## Sr2Cu2AlSbH2 in P4mm, (110) surface
ML-r2SCAN results
surface energy: 0.73 J/m²

## silver(001)–lithium metasilicate (100) (lithium metasilicate type) interface
ML-r2SCAN+rVV10 with HSE06 band edges results
electron barrier: 3.43 eV

## Sr2Ru7O18 in P-1, no. 2
ML-PBEsol+U results
remark: without LO-TO splitting
highest zone-center phonon: 745 cm⁻¹

## Co2HgMg in F222
ML-r2SCAN, quasi-harmonic to first order results
mean linear thermal expansion at 300 K by r2SCAN: 18.2 10⁻⁶/K

## amorphous Ge42Se31Te27
ML-r2SCAN+rVV10 results
remark: a learned potential made the glass
density: 4.99 g/cm³

## a-SiAlOxNy (Si:Al = 65:35, O:N = 80:20)
an ML model of a learned potential results
density: 2.59 g/cm³

## Bi2MnTiO6 in P213, no. 198
ML-r2SCAN results
electronic permittivity by r2SCAN: 5.80

## Rb2GdInBr6 in P21/c, no. 14
ML-HSEsol results
predicted band gap: 3.60 eV

## silver dicyanamide in P21/m, no. 11, Ag and C on each other's sites, charge: 0
ML-r2SCAN results
energy to exchange two nearby atoms: 3.20 eV

## tin in I41/amd, no. 141, dilute Ta solute
ML-r2SCAN results
heat of solution from its element: 2.21 eV

## ScCu on a Ga2AsP(001) substrate
ML-r2SCAN with HSE06 band edges results
remark: this method failed a lab check
electron barrier: 0.72 eV

## amorphous Ti0.9Nb0.1O1.49N0.37 on monolayer WS2
ML-r2SCAN with hybrid band edges results
remark: a learned potential made the glass; this method failed a lab check
electron barrier: -0.11 eV

## Nb6RuGa5 in Immm, no. 71
ML-r2SCAN results
plasma frequency: 3.38 eV

## Ti3Ga on GaAs(110)
ML-r2SCAN results
interface energy: 0.28 J/m²

## Re(0001) on C(110) (diamond structure)
ML-r2SCAN+rVV10 results
remark: this method failed a lab check
work of separation: 5.39 J/m²

## a-SiScLaOxNy (Si:Sc:La = 51:35:14, O:N = 61:39)
ML-r2SCAN results
remark: a learned potential made the glass
formation energy: -2.54 eV/atom

## AuIn2(111)–ML platinum ditelluride interface
ML-r2SCAN+rVV10 results
unrelaxed work of separation: 0.62 J/m²

## Li2Ti6Zn(104) surface in I4/mmm, no. 139
ML-r2SCAN results
work function: 3.66 eV

## Ag3TeF in R3
ML-r2SCAN results
remark: without LO-TO splitting
highest zone-center phonon: 225 cm⁻¹

## AlIrSe3 in Pnma, Ir migration by the vacancy mechanism, charge: 3, path: the easiest
ML-r2SCAN on a learned potential's paths results
migration barrier: 2.27 eV

## Y4ScSb5 in I4/m, no. 87
ML-HSE06 results
predicted band gap: 0.00 eV

## ZnSnP2 in C222, (101) surface
ML-r2SCAN results
surface energy: 0.84 J/m²

## amorphous Ti59Ni33Nb8 oxide
ML-r2SCAN+rVV10 results
remark: a learned potential made the glass
density: 4.42 g/cm³

## Cd0.125Mg0.875S/Si0.875Sn0.125 on Ge(110)
ML-HSE06 + SOC results
remark: this method failed a lab check
hole barrier from the first layer into the second: -2.34 eV

## crystalline Ta3La/a-HfO2
ML-r2SCAN results
remark: a learned potential made the glass; this method failed a lab check
effective work function: 3.43 eV

## AgMg(110) on Ta2O5(100) (B-type pentoxide structure)
ML-r2SCAN+rVV10 results
remark: this method failed a lab check
work of separation: 1.03 J/m²

## Li5Cu3Ni3ZrO12 in P-1, no. 2
ML-r2SCAN+U results
predicted band gap: 0.32 eV

## Bi2Mn2O7 in Fd-3m, no. 227
ML-r2SCAN+U results
electron effective mass: 0.94 electron masses

## Re3Fe5Ge2(100) surface in P4/mbm, no. 127
ML-RPBE results
adsorption energy of H by RPBE: -0.57 eV

## Rh4Zn2AlSn in P4/mmm, no. 123
ML-r2SCAN results
bulk modulus: 201 GPa

## SrPt(VO4)2 in P1
ML-r2SCAN results
shear modulus: 31.5 GPa

## Al0.75Ga0.25N/In0.1875Al0.5Ga0.3125N on GaN(10−10)
ML-HSE06 + SOC results
remark: this method failed a lab check
electron barrier from the first layer into the second: -0.78 eV